A machine-learned model estimated all of the following values to approximate the stated functional; they are not calculations or measurements. Some random noise has been added.

Checked the surrogate r2SCAN solute segregation energy (energy with the dopant at its preferred interface site less that with it in the semiconductor) for a single Fe interstitial placed at the HfZn2-on-Si(001) interface (remark: an idealized interface) and got about -2.7 eV.
Going by surrogate HSE06, the neutral-pair binding energy for Cr occupying one Si site and Bi on the Si sublattice in adjacent positions in the SiC (P63mc) lattice should be 2.6 eV.
This section concerns the Ag_Ge substitutional defect paired with the Fe-on-Si substitution at nearest-neighbour distance in SiGe, whose defect-pair binding energy (all species neutral, positive for attraction) in surrogate HSE06 is 0.7 eV.
Surrogate r2SCAN puts the interface segregation energy for interstitial Na at the interface of SiGe(001) with an overlayer of amorphous Ti0.6Zn0.4O1.6 (remark: an idealized interface; a learned potential made the glass) at -3.4 eV.
The surrogate r2SCAN prediction for the segregation energy (final minus initial energy as the dopant leaves the semiconductor interior for the best interface site) of a single Ni interstitial at the buried interface of amorphous Lu0.8Ti0.2O1.6-covered Si(001) (remark: an idealized interface; a learned potential made the glass) is 0.1 eV.
Next is one Si atom in place of a host Ge atom at the TiGe2 (C54)/Ge(111) interface (remark: an idealized interface), where surrogate r2SCAN puts the dopant segregation energy (positive if the dopant prefers the semiconductor interior to every interface site) at -0.2 eV.
The surrogate HSE06 result for the neutral-interstitial binding energy of a single Te3V defect in Si after capturing the Co_i defect is 1.7 eV.
The short answer is that the surrogate r2SCAN solute segregation energy (energy with the dopant at its preferred interface site less that with it in the semiconductor) for Sb at a site normally held by Ge at the Ge(001) face beneath a layer of Mo2N (relaxed from COD 1541975) (remark: an idealized interface) is about -0.5 eV.
Within surrogate HSE06, the pair binding energy (neutral charge states, negative if unbound) for the 1NN complex of Sb on the Mo sublattice with the vanadium adatom in monolayer MoTe2 comes to about 2.78 eV.
When germanium containing the Zr_i defect attached to a vacancy decorated with two Ga on adjacent substitutional sites (remark: all defects neutral) is treated with surrogate HSE06, the interstitial trapping energy is 2.5 eV.
Surrogate r2SCAN+rVV10 work of separation (relaxed, with the impurity staying on whichever surface gives the lower energy) for the Ir(111)/rock salt-type VN(001) interface after the addition of a sheet density of 3.3e14 Al atoms per cm² (remark: this method has passed no lab check, and failed one on pairs that react): 2.0 J/m2.
Here the work of adhesion (energy per area to part the interface into relaxed surfaces, leaving the impurity where the energy is lower) for MgGa2O4(001) (spinel structure) coated with Rh(001), with an amount of B equivalent to 0.40 ML at the boundary (remark: not checked against measurements) is given by surrogate r2SCAN as 1.1 J/m2.
For one Au atom in place of a host Ge atom adjacent to substitutional Pt on the Si site in SiGe, ordered as zinc blende (the real alloy is random), the pair binding strength (energy by which the neutral pair lies below its separate neutral constituents) expected from surrogate HSE06 is 0.61 eV.
Surrogate HSE06 pair dissociation energy (energy needed to split the neutral pair into isolated neutral defects) for S substituting for O with a vacancy on the O sublattice as its nearest neighbour in Ga2O3: about -0.7 eV.
Note on the defect in Si made by adding an extra H atom between lattice sites to the Se2V cluster: interstitial trapping energy (energy before capture minus energy after, neutral charge states throughout) with surrogate HSE06 is 2.2 eV.
If surrogate r2SCAN is used for Pd-ended delafossite-type PdCoO2(0001) coated with Pt(001), with 3.6 N atoms per square nanometre at the boundary (remark: not checked against measurements), the resulting film-substrate work of separation (including relaxation, with the impurity remaining on the surface where it is more stable) is 3.0 J/m2.
Next is B substituting for Ge at the interface of Mo2B on Ge(111) (remark: an idealized interface), where surrogate r2SCAN puts the interfacial segregation energy at about -0.85 eV.
Our surrogate r2SCAN estimate of the interfacial segregation energy (energy at the preferred interface site, taking the semiconductor interior as zero) for La (fcc) on Si(111) with the Zn_i defect at the interface (remark: an idealized interface) is -2.3 eV.
